These calculated values have been blurred a little, so none is exact.

Modelling the complex formed by Si-site Mg and a Si antisite on the C site (Mg_Si–Si_C) in 4H-SiC (remark: Mg_Si–Si_C(+4) may not be converged) with approximate DFT-r2SCAN, one finds that the transition level ε(+4/+3) measured from the VBM is 0.61 eV.
Question: For the complex formed by In-site Hf and an O vacancy (Hf_In–V_O) in bixbyite In2O3 (Ia-3, cubic), what is the lowest energy found at a separation of 3.83 Å relative to the nearest-neighbor pair (charge state +3) in approximate DFT-r2SCAN? Answer: -0.37 eV.
The table lists the approximate DFT-HSE06 transition level ε(0/-2) measured down from the CBM for the complex formed by Mg-site B and Mg-site Ga (B_Mg–Ga_Mg) in MgO (remark: B_Mg–Ga_Mg(-2) has rearranged away from the named sites) as about 0.94 eV.
Using approximate DFT-HSE06, we find that the binding energy (neutral pair from neutral constituents, energy cost of separating the pair) for the complex formed by O-site F and Zn-site Li (F_O–Li_Zn) in InGaZnO4 (P2/m, monoclinic, chemically ordered alloy) is 3.04 eV.
If you need the lowest energy found at a separation of 4.03 Å relative to the nearest-neighbor pair (charge state -1) for the complex formed by O-site C and O-site F (C_O–F_O) in monoclinic HfO2 (P21/c, monoclinic), approximate DFT-r2SCAN gives about 0.2 eV.
This section concerns Cl migration by the interstitial mechanism in BN (F-43m, zinc-blende, charge +1), whose 3D migration barrier in approximate DFT-HSE06 is 3.0 eV.
Going by approximate dielectric-dependent hybrid + spin-orbit coupling, the valence band offset (LaGaO3 relative to Sr0.5Pb0.5TiO3) for LaGaO3/SrxPb1−xTiO3 (x = 0.5), pseudomorphic on SrTiO3(001) should be -1.11 eV.
